- YVO4(110) with a Pd(111) overlayer: ML-r2SCAN+rVV10 (remark: this method failed a lab check) interfacial work of separation 0.89 J m-2
- ReO3(110) with a Sn(100) overlayer: ML-r2SCAN+rVV10 (remark: this method failed a lab check) interfacial work of separation 0.63 J m-2
- HfSiO4(101) with a Ru(0001) overlayer: ML-r2SCAN+rVV10 (remark: this method failed a lab check) interfacial work of separation 1.39 J m-2
- NiGe(011) with a Pd(001) overlayer: ML-r2SCAN+rVV10 (remark: this method failed a lab check) interfacial work of separation 3.39 J m-2